Predictions of a model fitted to DFT for materials that may not exist (not calculations):

[ML-DFT-HSE06] ZnTa2N4 (Fd-3m), (110) surface, from the bulk band edges: ionization potential = 4.73 eV
[ML-DFT-PBEsol] Zr₂Sc₉GaSe₅ (I4/mmm): electron-phonon resistivity at 300 K = 66 μΩ-cm
[ML-r2SCAN+U and HSE06] KAsO2 (R-3m): static k value = 6.26
[ML-r2SCAN+rVV10] GaTe monolayer on a Cd(101̄0) electrode: unrelaxed separation energy per unit area = 0.32 J m⁻²
[ML-DFT-r2SCAN] arsenic in iridium at 900 K: grain boundary segregation free energy = -1.08 eV
[ML-r2SCAN+rVV10 with HSE06 band edges] Pm3̄m KMgF₃(100) on Immm Sr₂PdO₃(001): valence band discontinuity ΔE_v (positive if higher in the film) = -4.63 eV
[ML-r2SCAN+rVV10] bilayer LiPH2O2 (remark: this method failed a lab check): W_sep = 0.153 J m⁻²
[ML-DFT-r2SCAN] V2HPt17 (Pm): bulk modulus K = 259 GPa